Estimates, from a fitted model

For each compound: ML-estimated band gap [eV]; ML-estimated hardness [GPa]; ML-estimated heat conductivity [W/(cm K)]; ML-estimated modulus of elasticity [GPa]; ML-estimated static dielectric constant
RbTbSe4 1.69 1.85 0.0106 45.8 11
Rb3Ga3Ge7S20 3.22 3.11 0.0104 39.9 9
Y6Ti2S13 1.03 3.93 0.0109 101 23
Cs2Se 3.26 0.401 0.0078 15.3 7.3
YbSb2N4 1.50 5.6 0.053 98 19
SrCdSiSe4 2.91 2.30 0.0078 48.1 11
Rb3SbO4 3.86 1.54 0.0149 35.1 7.3
Hg0.25Mg0.75S (P3_221) 3.17 2.06 0.0212 52 8
ZnAg4SeS2 1.19 0.78 0.00294 42.1 15
BaBr0.03CuF3.97 3.38 2.55 0.0144 65 10
Ni2CdSnS4 0.82 2.41 0.0146 76 25
Cd3Cl3Sb (Pnma) 2.44 1.08 0.0070 32.2 11
Ge2BSbTeS4 1.75 2.37 0.0119 33.8 14
SrBeZnN2 2.41 8.0 0.0410 151 15
NiPtTeO6 2.21 9.8 0.106 204 10
Ba3Lu2WO9 3.52 8.7 0.0259 186 26
CrPb0.75Ba0.25O4 (P2_1/c) 2.28 2.48 0.0143 50.1 20
Fe2BiCuSe5 0.41 1.67 0.0149 44.2 21
Cd12H6BrO3 1.65 1.88 0.0115 45.8 17
In0.6Ga0.4N 1.61 10.1 0.314 188 12
RuSi0.75Ge0.25 0.23 11.5 0.067 255 48
ZrNF (P4/nmm) 3.10 11.4 0.065 216 19
As0.05Cr0.95O3 1.38 2.64 0.0367 26.8 6.9
Yb2Te3.68Se0.32SO14 3.36 4.25 0.0164 71 13